Approximate values from a learned model for real and hypothetical materials

Task: estimate the ML-r²SCAN+rVV10 result for C22H24Zn2N10O12S2 (space group P-1).
Answer: m*_DOS,h 11 m0

Q: What does ML-r²SCAN give for Ba6Sr4Zr15O40 (space group C2/m, no. 12)?
A: The average longitudinal optical (LO) phonon energy is 68 meV.